{"compound": "a-GeO2/GaSb", "method": "ML-r2SCAN with hybrid band edges", "remark": "a learned potential made the glass; this method failed a lab check", "band offset CBM(GeO2) − CBM(GaSb) [eV]": 1.08}
{"compound": "a-Ga0.9Ta0.1S1.6/MoS2 monolayer", "method": "ML-r2SCAN with hybrid band edges", "remark": "a learned potential made the glass; this method failed a lab check", "band offset CBM(Ga0.9Ta0.1S1.6) − CBM(MoS2) [eV]": 1.38}
{"compound": "a-Nd0.5Hf0.5O1.5N0.17/GaN", "method": "ML-r2SCAN with hybrid band edges", "remark": "a learned potential made the glass; this method failed a lab check; 4f levels left out", "band offset CBM(Nd0.5Hf0.5O1.5N0.17) − CBM(GaN) [eV]": 1.58}
{"compound": "a-Sr0.9Al0.1O1.05/4H-SiC", "method": "ML-r2SCAN with hybrid band edges", "remark": "a learned potential made the glass; this method failed a lab check", "band offset CBM(Sr0.9Al0.1O1.05) − CBM(4H-SiC) [eV]": -0.41}
{"compound": "a-B0.8Mg0.2O1.2N0.13/4H-SiC", "method": "ML-r2SCAN with hybrid band edges", "remark": "a learned potential made the glass; this method failed a lab check", "band offset CBM(B0.8Mg0.2O1.2N0.13) − CBM(4H-SiC) [eV]": 2.77}
{"compound": "a-Ta0.7La0.3O2.2/Ge", "method": "ML-r2SCAN with hybrid band edges", "remark": "a learned potential made the glass; this method failed a lab check", "band offset CBM(Ta0.7La0.3O2.2) − CBM(Ge) [eV]": 2.14}
{"compound": "a-Y0.7Si0.3O1.41N0.16/GaN", "method": "ML-r2SCAN with hybrid band edges", "remark": "a learned potential made the glass; this method failed a lab check", "band offset CBM(Y0.7Si0.3O1.41N0.16) − CBM(GaN) [eV]": 2.05}
{"compound": "a-Ti0.6Nb0.4O2.2/Ga2AsP", "method": "ML-r2SCAN with hybrid band edges", "remark": "a learned potential made the glass; this method failed a lab check", "band offset CBM(Ti0.6Nb0.4O2.2) − CBM(Ga2AsP) [eV]": 0.18}
{"compound": "a-B0.8Hf0.2O1.6/GaN", "method": "ML-r2SCAN with hybrid band edges", "remark": "a learned potential made the glass; this method failed a lab check", "band offset CBM(B0.8Hf0.2O1.6) − CBM(GaN) [eV]": 3.85}
{"compound": "a-P0.8In0.2O2.3/GaN", "method": "ML-r2SCAN with hybrid band edges", "remark": "a learned potential made the glass; this method failed a lab check", "band offset CBM(P0.8In0.2O2.3) − CBM(GaN) [eV]": 3.32}
{"compound": "amorphous Al2Zn2O5 on monolayer WS2", "method": "ML-r2SCAN with hybrid band edges", "remark": "a learned potential made the glass; this method failed a lab check", "band offset CBM(Al2Zn2O5) − CBM(WS2) [eV]": 1.10}
{"compound": "a-Al0.7B0.3O1.59Cl0.18/GaN", "method": "ML-r2SCAN with hybrid band edges", "remark": "a learned potential made the glass; this method failed a lab check", "band offset CBM(Al0.7B0.3O1.59Cl0.18) − CBM(GaN) [eV]": 3.41}